Calculated results with some random noise added

approximate HSE06 hybrid DFT predicts that an O vacancy defect complexed with N substituting for O (Vac_O–N_O) in monoclinic HfO2 in P2_1/c, no. 14 (remark: N_O–v_O(+6) may not be converged; the host may rearrange around N_O–v_O(+5)) has a transition level above valence band (+6/+5) of 1.13 eV.